Estimated by a model fitted to DFT

## 4H-SiC, complex of F on the Si site and substitutional Ge on the C sublattice
ML-estimated HSE06 results
binding energy in the neutral charge state: 2.04 eV